Surrogate-model predictions

We ran ML-HSE06 on Hf at a Ga site next to Si substituting for Ga in zinc-blende GaP (remark: shallow levels aren't counted) and found that its +1/0 level, VBM-referenced is 2.23 eV.

We ran surrogate HSE06 on a complex of Cl substituting for O and vanadium in an interstitial position in hexagonal lanthana (remark: shallow levels aren't counted) and found that its transition level ε(5+/4+) measured from the VBM is 0.95 eV.

We ran surrogate HSE06 on Y on Hf's site next to interstitial Ni in polar orthorhombic HfO2 and found that its binding energy of the complex formed via Y_Hf(-1) + Ni_i(+2) → Y_Hf–Ni_i(+1) is 0.52 eV.

We ran estimated HSE06 on the P-on-O substitution in the first coordination shell of the F-on-O substitution in monoclinic Ga2O3 (remark: shallow levels aren't counted) and found that its +6/+4 thermodynamic level (from VBM) is 1.13 eV.

We ran estimated HSE06 on a nearest-neighbor pair of a V_Be vacancy and titanium on the beryllium site in wurtzite BeO and found that its E_B (neutral) is 8.41 eV.

When Mo substituting for Al paired with Sn at a site normally held by Al at nearest-neighbour distance in α-Al2O3 is calculated with ML-HSE06, the equilibrium binding energy at mid-gap is -0.21 eV.

We ran estimated HSE06 on Li on Si's site next to interstitial F in alpha-quartz SiO2 (P3221) (remark: shallow levels aren't counted) and found that its thermodynamic +1/0 level above the valence band is 1.1 eV.

We ran ML-estimated HSE06 on substitutional hafnium on the oxygen sublattice paired with substitutional strontium on the hafnium sublattice in Hf0.5Zr0.5O2 in hafnia's polar orthorhombic form, with Hf and Zr in alternate (001) planes (remark: shallow levels aren't counted) and found that its transition level above valence band (-1/-2) is 4.19 eV.